## monolayer WSe2 on Sc(0001)
ML-r2SCAN+rVV10 with HSE06 band edges results
remark: this method failed a lab check
electron barrier: 0.69 eV

## 1L WSe2 in contact with Td-MoTe2
ML-r2SCAN+rVV10 with HSE06 band edges results
remark: this method failed a lab check
electron barrier: 1.21 eV

## 1L GaTe in contact with Y (0001)
ML-r2SCAN+rVV10 with HSE06 band edges results
remark: this method failed a lab check
electron barrier: 1.00 eV

## 1L SnS2 in contact with Fe (100)
ML-r2SCAN+rVV10 with HSE06 band edges results
remark: this method failed a lab check
electron barrier: 0.61 eV

## 1L phosphorene in contact with IrO2 (110)
ML-r2SCAN+rVV10 with HSE06 band edges results
remark: this method failed a lab check
electron barrier: 0.30 eV

## 1L BiOBr in contact with PdBi2
ML-r2SCAN+rVV10 with HSE06 band edges results
remark: this method failed a lab check
electron barrier: -0.44 eV

## monolayer TiS3 on In(101)
ML-r2SCAN+rVV10 with HSE06 band edges results
remark: this method failed a lab check
electron barrier: 0.18 eV

## 1L MoS2 in contact with PdTe2
ML-r2SCAN+rVV10 with HSE06 band edges results
remark: this method failed a lab check
electron barrier: 0.65 eV

## monolayer TiS3 on Pd(100)
ML-r2SCAN+rVV10 with HSE06 band edges results
remark: this method failed a lab check
electron barrier: 0.30 eV

## 1L α-In2Se3 (octahedral In down) in contact with Mo (100)
ML-r2SCAN+rVV10 with HSE06 band edges results
remark: this method failed a lab check
electron barrier: 0.05 eV

## 1L SnSe2 in contact with Ag (110)
ML-r2SCAN+rVV10 with HSE06 band edges results
remark: this method failed a lab check
electron barrier: 0.02 eV

## 1L WSSe (S side down) in contact with graphite
ML-r2SCAN+rVV10 with HSE06 band edges results
remark: this method failed a lab check
electron barrier: 0.49 eV

## 1L Bi2Se3 in contact with TiS2
ML-r2SCAN+rVV10 with HSE06 band edges results
remark: this method failed a lab check
electron barrier: 0.35 eV

## monolayer BiOI on ZrSiTe
ML-r2SCAN+rVV10 with HSE06 band edges results
remark: this method failed a lab check
electron barrier: 0.10 eV

## 1L WSSe (Se side down) in contact with Rh (111)
ML-r2SCAN+rVV10 with HSE06 band edges results
remark: this method failed a lab check
electron barrier: 1.14 eV

## 1L WS2 in contact with Os (0001)
ML-r2SCAN+rVV10 with HSE06 band edges results
remark: this method failed a lab check
electron barrier: 0.74 eV